{"compound": "R-3m Ba3V2O8(01-12) on Fm-3m MnS(100)", "method": "ML-r2SCAN+rVV10", "interface dipole [eV]": -1.87}
{"compound": "Ag2In2GeS6", "space_group": "Cc, No. 9", "method": "ML-DFT (r2SCAN)", "isochoric specific heat at 298 K [J/(g K)]": 0.352}
{"compound": "Hf4Fe", "space_group": "I4/mmm, No. 139", "method": "ML-DFT (r2SCAN)", "interband ε2 (1 eV)": 35.4}
{"compound": "CsI", "space_group": "Cmcm, No. 63", "method": "ML-r2SCAN+rVV10", "vibrational free energy (1000 K) [meV/atom]": -648}
{"compound": "AuAlO2", "space_group": "P6_3/mmc, No. 194", "method": "ML-DFT (r2SCAN)", "bulk over shear modulus": 2.49}
{"compound": "YMo6Se8", "space_group": "R-3", "method": "ML-DFT (r2SCAN)", "elastic constant (C12) [GPa]": 46}
{"compound": "Mn4Ni9Cd8", "space_group": "P4/m, No. 83", "method": "ML-DFT (r2SCAN)", "rms Fermi velocity [×10⁵ m/s]": 5.39}
{"compound": "CsTiAg2AsO7", "space_group": "C2/c, No. 15", "method": "ML-DFT (r2SCAN)", "transverse sound speed [km/s]": 2.15}